KNaMg2H2F4 in P4mm | ML-r2SCAN+rVV10 | electron effective mass 0.71 electron masses
Cr2Ag3Bi3S8 in P2_1/c | ML-r²SCAN | electron effective mass 0.81 electron masses
Al2Ti3Si2O13 in P31m | ML-r²SCAN | electron effective mass 3.6 electron masses
ZnCoAlO4 in P4122 | ML-r2SCAN+U | electron effective mass 1.50 electron masses
Ba3Sr2La5F25 in P-1 | ML-r2SCAN+U | electron effective mass 37 electron masses
Cs3Hf3O14 in I-43m | ML-r2SCAN+rVV10 | electron effective mass 14.8 electron masses
SiPuTiO6 in P-31c | ML-r²SCAN | electron effective mass 10.2 electron masses
Ba2V2Cd2O9 in R-3 | ML-r²SCAN | electron effective mass 5.1 electron masses